Q: What does ML-r2SCAN with hybrid band edges give for a-Hf2Zn2O9/GaN (remark: a learned potential made the glass; this method failed a lab check)?
A: The conduction band offset ΔEc (positive if lower in GaN) is 1.45 eV.

Task: estimate the ML-r2SCAN with hybrid band edges result for a-P0.8Sc0.2O2.3/InGaAs2 (remark: a learned potential made the glass; this method failed a lab check).
Answer: conduction band offset ΔEc (positive if lower in InGaAs2) 4.89 eV

Task: estimate the ML-r2SCAN with hybrid band edges result for amorphous Al0.6N0.4O1.9 on monolayer MoSe2 (remark: a learned potential made the glass; this method failed a lab check).
Answer: conduction band offset ΔEc (positive if lower in MoSe2) 1.18 eV

Q: What does ML-r2SCAN with hybrid band edges give for a-Y0.7Dy0.3O1.09N0.27/4H-SiC (remark: a learned potential made the glass; this method failed a lab check; 4f levels left out)?
A: The conduction band offset ΔEc (positive if lower in 4H-SiC) is -0.22 eV.

Task: estimate the ML-r2SCAN with hybrid band edges result for a-Hf0.7Ga0.3O1.85/InGaAs2 (remark: a learned potential made the glass; this method failed a lab check).
Answer: conduction band offset ΔEc (positive if lower in InGaAs2) 2.52 eV

Q: What does ML-r2SCAN with hybrid band edges give for a-Ca0.9Si0.1O1.1/4H-SiC (remark: a learned potential made the glass; this method failed a lab check)?
A: The conduction band offset ΔEc (positive if lower in 4H-SiC) is -0.25 eV.

Q: What does ML-r2SCAN with hybrid band edges give for a-Nb0.7Al0.3O2.2/Ge (remark: a learned potential made the glass; this method failed a lab check)?
A: The conduction band offset ΔEc (positive if lower in Ge) is 1.35 eV.

Q: What does ML-r2SCAN with hybrid band edges give for a-Al0.7La0.3O1.29N0.14/4H-SiC (remark: a learned potential made the glass; this method failed a lab check)?
A: The conduction band offset ΔEc (positive if lower in 4H-SiC) is 0.87 eV.

Task: estimate the ML-r2SCAN with hybrid band edges result for a-Tm0.7Ga0.3O0.91N0.39/GaN (remark: a learned potential made the glass; this method failed a lab check; 4f levels left out).
Answer: conduction band offset ΔEc (positive if lower in GaN) 0.83 eV

Task: estimate the ML-r2SCAN with hybrid band edges result for amorphous Y0.9Al0.1O1.5 on monolayer MoSe2 (remark: a learned potential made the glass; this method failed a lab check).
Answer: conduction band offset ΔEc (positive if lower in MoSe2) 3.03 eV

Q: What does ML-r2SCAN with hybrid band edges give for amorphous Ti0.9Th0.1O1.22N0.52 on GaN (remark: a learned potential made the glass; this method failed a lab check)?
A: The conduction band offset ΔEc (positive if lower in GaN) is 0.13 eV.

Task: estimate the ML-r2SCAN with hybrid band edges result for a-LuVO4/GaN (remark: a learned potential made the glass; this method failed a lab check).
Answer: conduction band offset ΔEc (positive if lower in GaN) 0.92 eV

Task: estimate the ML-r2SCAN with hybrid band edges result for a-Sm0.6Hf0.4O1.7/GaN (remark: a learned potential made the glass; this method failed a lab check; 4f levels left out).
Answer: conduction band offset ΔEc (positive if lower in GaN) 1.59 eV

Q: What does ML-r2SCAN with hybrid band edges give for amorphous Hf0.9Nd0.1O1.95 on GaN (remark: a learned potential made the glass; this method failed a lab check; 4f levels left out)?
A: The conduction band offset ΔEc (positive if lower in GaN) is 1.86 eV.

Task: estimate the ML-r2SCAN with hybrid band edges result for a-TaYO4/1L-MoS2 (remark: a learned potential made the glass; this method failed a lab check).
Answer: conduction band offset ΔEc (positive if lower in MoS2) 2.24 eV

Task: estimate the ML-r2SCAN with hybrid band edges result for a-Mg0.6Ho0.4N1.2/GaN (remark: a learned potential made the glass; this method failed a lab check; 4f levels left out).
Answer: conduction band offset ΔEc (positive if lower in GaN) 0.02 eV

Q: What does ML-r2SCAN with hybrid band edges give for a-P0.6Si0.4O2.3/Ge (remark: a learned potential made the glass; this method failed a lab check)?
A: The conduction band offset ΔEc (positive if lower in Ge) is 4.50 eV.

Q: What does ML-r2SCAN with hybrid band edges give for a-Sm0.5B0.5O0.33N0.78/GaN (remark: a learned potential made the glass; this method failed a lab check; 4f levels left out)?
A: The conduction band offset ΔEc (positive if lower in GaN) is 1.21 eV.

Q: What does ML-r2SCAN with hybrid band edges give for a-SiS2/Ge (remark: a learned potential made the glass; this method failed a lab check)?
A: The conduction band offset ΔEc (positive if lower in Ge) is 2.67 eV.

Task: estimate the ML-r2SCAN with hybrid band edges result for amorphous B0.6Nb0.4O1.9 on Si (remark: a learned potential made the glass; this method failed a lab check).
Answer: conduction band offset ΔEc (positive if lower in Si) 0.70 eV

Q: What does ML-r2SCAN with hybrid band edges give for amorphous TbN on GaN (remark: a learned potential made the glass; this method failed a lab check; 4f levels left out)?
A: The conduction band offset ΔEc (positive if lower in GaN) is 0.10 eV.

Task: estimate the ML-r2SCAN with hybrid band edges result for amorphous Ho0.6Ti0.4O1.7 on 4H-SiC (remark: a learned potential made the glass; this method failed a lab check; 4f levels left out).
Answer: conduction band offset ΔEc (positive if lower in 4H-SiC) -0.07 eV

Task: estimate the ML-r2SCAN with hybrid band edges result for a-HfO2/SiGe3 (remark: a learned potential made the glass; this method failed a lab check).
Answer: conduction band offset ΔEc (positive if lower in SiGe3) 2.35 eV

Task: estimate the ML-r2SCAN with hybrid band edges result for amorphous Si0.7Sc0.3O1.13N0.48 on 4H-SiC (remark: a learned potential made the glass; this method failed a lab check).
Answer: conduction band offset ΔEc (positive if lower in 4H-SiC) 1.83 eV

Q: What does ML-r2SCAN with hybrid band edges give for a-AlO1.29N0.14/Si (remark: a learned potential made the glass; this method failed a lab check)?
A: The conduction band offset ΔEc (positive if lower in Si) is 1.41 eV.

Q: What does ML-r2SCAN with hybrid band edges give for a-Ti0.6Ta0.4O1.89N0.21/1L-WS2 (remark: a learned potential made the glass; this method failed a lab check)?
A: The conduction band offset ΔEc (positive if lower in WS2) is 0.15 eV.

Q: What does ML-r2SCAN with hybrid band edges give for a-Zr0.9Al0.1O1.95/1L-MoS2 (remark: a learned potential made the glass; this method failed a lab check)?
A: The conduction band offset ΔEc (positive if lower in MoS2) is 1.90 eV.

Q: What does ML-r2SCAN with hybrid band edges give for a-Zr0.8Er0.2O1.9/GaN (remark: a learned potential made the glass; this method failed a lab check; 4f levels left out)?
A: The conduction band offset ΔEc (positive if lower in GaN) is 1.37 eV.

Q: What does ML-r2SCAN with hybrid band edges give for a-Al0.7Y0.3O1.5/Si (remark: a learned potential made the glass; this method failed a lab check)?
A: The conduction band offset ΔEc (positive if lower in Si) is 1.66 eV.

Task: estimate the ML-r2SCAN with hybrid band edges result for a-Zr0.8La0.2O1.9/GaSb (remark: a learned potential made the glass; this method failed a lab check).
Answer: conduction band offset ΔEc (positive if lower in GaSb) 1.91 eV

Task: estimate the ML-r2SCAN with hybrid band edges result for amorphous SnSiO4 on 4H-SiC (remark: a learned potential made the glass; this method failed a lab check).
Answer: conduction band offset ΔEc (positive if lower in 4H-SiC) -0.54 eV

Q: What does ML-r2SCAN with hybrid band edges give for amorphous P0.5Sc0.5O0.91N0.39 on Si3Ge (remark: a learned potential made the glass; this method failed a lab check)?
A: The conduction band offset ΔEc (positive if lower in Si3Ge) is 2.31 eV.